Approximate values: calculated results with some random noise added.

The short answer is that the approximate r2SCAN maximum saddle-point energy of jumps in which the solute moves for diffusion of Ag-site Nb via Ag vacancies in elemental silver is 1.19 eV.
This section concerns diffusion of Zn-site In via Zn vacancies in zincblende zinc(II) sulfide (singly negative), whose maximum saddle-point energy of jumps in which the solute moves in approximate HSE06 is 1.06 eV.
Within approximate HSE06, the maximum saddle-point energy of jumps in which the solute moves for F migration by the vacancy mechanism in GaN (P63mc, wurtzite, on N's site, paired with a vacancy of N, charge +3) (remark: The guest and the vacancy have formal charges of one sign, so they may repel, and be kept together only by the definition) comes to about 3.31 eV.
Estimated maximum saddle-point energy of jumps in which the solute moves for diffusion of C-site S via C vacancies in diamond-cubic carbon (net charge 0) (remark: The program warned of excitonic_instability at the lowest form or on the highest hop, so an electronic state may not be the lowest) (approximate r2SCAN): 8.38 eV.
